Surrogate-model predictions

{"compound": "3C-SiC", "system": "O substituting Si and migrating via a Si vacancy carrying total charge 0", "method": "ML-estimated r2SCAN", "migration enthalpy [eV]": 6.71}
{"compound": "polar orthorhombic HfO2", "space_group": "Pca21", "system": "substitutional S on the O site immediately neighbouring Al on the Hf sublattice", "method": "ML-predicted HSE06", "energy gain upon Al_Hf(-1) + S_O(+6) → Al_Hf–S_O(+5) [eV]": 3.65}
{"compound": "monoclinic ZrO2", "system": "Fe occupying one Zr site directly beside the Mg-on-Zr substitution", "method": "ML-HSE06", "remark": "shallow levels aren't counted", "transition level above valence band (0/-1) [eV]": 1.22}
{"compound": "α-Al2O3", "space_group": "R-3c", "system": "Te-on-O substitution in the first coordination shell of the C-on-Al substitution", "method": "surrogate HSE06", "remark": "shallow levels aren't counted", "location of ε(0/-1) above the valence band edge [eV]": 5.04}